Calculated results with some random noise added

Q: What does approximate HSE06 give for N substituting for O next to N in place of one O atom in quartz-type GeO2?
A: The binding energy (positive if they attract) (N_O(0) + N_O(0) → N_O–N_O(0)) is 0.74 eV.

Q: What does approximate HSE06 give for a nearest-neighbor pair of a N atom at an interstitial site and Sn substituting for Si in diamond cubic Si [Fd-3m]?
A: The binding energy (positive if they attract) (Sn_Si(0) + N_i(0) → Sn_Si–N_i(0)) is 0.75 eV.

Q: What does approximate HSE06 give for the Hf_Al-N_O complex in θ-Al2O3?
A: The binding energy in the neutral charge state is 3.75 eV.

Q: What does approximate HSE06 give for a F interstitial beside Mg in place of one Ga atom in alpha-GaN (remark: Mg_Ga–F_i can rearrange into a lower defect; F_i can rearrange into a lower defect)?
A: The binding energy (positive if they attract) (Mg_Ga(-1) + F_i(+1) → Mg_Ga–F_i(0)) is 1.38 eV.

Q: What does approximate HSE06 give for a nearest-neighbor pair of N at an O site and Mg on the Hf site in Hf0.5Zr0.5O2 in hafnia's polar orthorhombic form, with Hf and Zr in alternate (001) planes (remark: the host may rearrange around Mg_Hf(+1); a lower state of Mg_Hf(+1) may be missing; the host may rearrange around N_O(+7); N_O(+7) may not be converged)?
A: The binding energy evaluated at the host's own trapped hole's level is 1.15 eV.

Task: estimate the approximate HSE06 result for a complex of a silicon atom occupying an indium site and a phosphorus vacancy in zinc-blende InP.
Answer: energy released by the reaction Si_In(+1) + v_P(+1) → Si_In–v_P(+2) -0.41 eV

Task: estimate the approximate HSE06 result for a F atom occupying an O site next to a H atom at an interstitial site in MgO [Fm-3m].
Answer: binding energy of the 0 complex 2.07 eV

Q: What does approximate HSE06 give for Ta on W's site next to a vacancy of S in 2H-WS2 [P63/mmc]?
A: The binding energy of the complex formed via Ta_W(-1) + v_S(0) → Ta_W–v_S(-1) is 0.06 eV.